Surrogate-model predictions

Formula, Case, Method, Binding energy with pair and constituents neutral [eV]
wurtzite GaN, Hf_Ga-Cr_i pair, ML-estimated HSE06, 0.43